Machine-learning estimates, not calculations

ML-predicted r2SCAN+rVV10 run on P63/mmc Hf2S(0001) on Cmcm Pd3Te2(021) finished: work of separation = 3.62 J/m²